Machine-learning estimates, not calculations

compound & theory & remark & work of separation [J/m²] \\
\hline
cubic SrZrO$_{3}$(100) on cubic LiCl(100) & ML-predicted r2SCAN+rVV10 & - & 0.7 \\
Cu(111) on an O-terminated PtCoO$_{2}$(0001) substrate & ML-predicted r2SCAN+rVV10 & this method has passed no lab check, and failed one on pairs that react & 3 \\
Pm-3m TmAu(100) on Fm-3m Ca(111) & ML-predicted r2SCAN+rVV10 & - & 2.2 \\
hexagonal Ti$_{3}$Se$_{4}$(10-10) on tetragonal Pt$_{3}$Ge(101) & ML-predicted r2SCAN+rVV10 & - & 2 \\
cubic YZn(111) on SiO$_{2}$(101) (P4$_{1}$2$_{1}$2) & ML-predicted r2SCAN+rVV10 & this method failed a lab check: work of separation & 3 \\
tetragonal HfO$_{2}$(101) on monoclinic LaVO$_{4}$(010) & ML-predicted r2SCAN+rVV10 & - & 1.1 \\
trigonal PtSe$_{2}$(0001) on orthorhombic SrCaGe(101) & ML-predicted r2SCAN+rVV10 & this method failed a lab check: work of separation & 1.1 \\
Fd-3m ZnAl2S4(110) on Pm-3m BaZrO3(110) & ML-predicted r2SCAN+rVV10 & - & 1.3 \\